CrB-type NiB(111)/orthorhombic Sr2Ta2O7(010) / ML-r2SCAN+rVV10 / shortest distance across 1.7 Å
Zn8B12O25 (space group P-43m) / ML-DFT (r2SCAN) / gap slope with pressure 27 meV/GPa
NaRb4F5 (space group C2/c) / ML-r2SCAN shifted to the HSE06 gap / refractive index at 589 nm 1.4
MgCoIn (space group Pmmm) / ML-DFT (r2SCAN) / interband ε2 (1.25 eV) 31
Sr3AgAu3 (space group Imm2) / ML-DFT (r2SCAN) / interband ε2 (1 eV) 20
Sc4PtCo3 (space group R-3m) / ML-DFT (r2SCAN) / plasmonic quality −ε1/ε2 at 633 nm 0.0
CeS3 (space group P2_1/m) / ML-r2SCAN+D4 / Young's modulus 43 GPa
Mg4Zr3Ni2Se3O18 (space group P-1) / ML-r2SCAN+U shifted to the HSE06 gap / direct absorption at 589 nm 0 per μm